Machine-learning estimates, not calculations

* tetragonal WB(112)/cubic ZnSe2(100) interface: ML-estimated r2SCAN+rVV10 (remark: this method failed a lab check: work of separation) work of separation 2.1 J/m²